Properties predicted by machine learning for known or invented materials (not simulated directly):

compound	space group	case	functional	remark	result
CdSO3(H2O) homobilayer	-	-	ML-r2SCAN+rVV10	this method failed a lab check	ideal work of separation 0.349 J/m2
AgBi5V4O18	Pmc21	(211) surface	ML-r2SCAN	-	E$_{surf}$ 0.56 J/m2
DyP$_5$(10-1)	P2$_1$/m	from the bulk band edges	ML-HSE06	4f levels left out	VBM depth below vacuum 5.57 eV
Sm contact on ZnO(10-10)	-	-	ML-r2SCAN with HSE06 band edges	this method failed a lab check; 4f levels left out	φ$_{Bn}$ -0.18 eV
V$_3$MgN	Cmcm	-	ML-r2SCAN	-	bare plasma frequency ω$_{pl}$ 2.33 eV
film of Ru$_4$Si$_3$(010) on triclinic HfZrO$_4$(101) [baddeleyite (-101)]	-	-	ML-r2SCAN+rVV10 with HSE06 band edges	this method failed a lab check	φ$_{Bn}$ 1.70 eV
SrAgSb	P63mc	-	ML-r2SCAN and r2SCAN+rVV10	-	clamped-ion dielectric permittivity ε(∞) 12.8
amorphous Fe60In16Si9Sn15	-	-	ML-r2SCAN	a learned potential made the glass	formation energy 0.20 eV atom⁻¹
a-MgO-Y$_2$O$_3$-SiO$_2$-TiO$_2$ (15.9 mol% SiO$_2$, 13.6 mol% Y$_2$O$_3$ and 5.7 mol% TiO$_2$, balance MgO)	-	-	ML-HSE06	a learned potential made the glass	predicted bandgap with tail states 4.80 eV
Ti$_2$MnIr$_2$LiGa$_2$	Pmm2	-	ML-r2SCAN	-	predicted band gap 0.00 eV
BaAgAuRaS$_4$	C2	-	ML-HSE06	-	clamped-ion dielectric permittivity ε(∞) 6.34
ZrVSi on AlGaN2(000-1)	-	-	ML-r2SCAN	-	interfacial energy 0.38 J/m2